Rough figures, taken from calculations and perturbed at random

{"compound": "Al", "space_group": "Fm-3m", "system": "Si migration by the vacancy mechanism, fcc, on Al's site, paired with a vacancy of Al", "method": "approximate r²SCAN", "three-dimensional migration energy [eV]": 0.87}
{"compound": "β-Ga₂O₃", "system": "tin hopping between interstitial positions, 4+ charge state", "method": "approximate r²SCAN", "remark": "r2SCAN's barrier changed by +0.36 eV from the smaller supercell to the larger, so it may not be converged in the cell's size; In r2SCAN a form with the displaced host atom further from the guest, or the host further rearranged, lies up to 0.5 eV below the lowest compact form", "migration barrier along [0 0 1] [eV]": 1.46}
{"compound": "SiC", "space_group": "F-43m", "system": "N migration by the vacancy mechanism, 3C, on C's site, paired with a vacancy of C, charge +1", "method": "approximate r²SCAN", "three-dimensional migration energy [eV]": 4.32}
{"compound": "hexagonal BN", "system": "silicon hopping between interstitial positions, 2+ charge state", "method": "approximate r²SCAN", "(0 0 1) in-plane migration barrier [eV]": 0.63}